Compound  Symmetry  Theory  Width of the largest phonon bandgap [cm-1]
C$_{12}$H$_{8}$CdN$_{8}$  #38  ML-DFT-r2SCAN  1266
Sr$_{4}$CoZr$_{2}$O$_{9}$  #1  ML-r²SCAN+U  26
Al15Cu12Si5Ge2  Cmmm  ML-DFT-r2SCAN  13
EuAu$_{2}$Ge$_{2}$  #139  ML-DFT-r2SCAN  29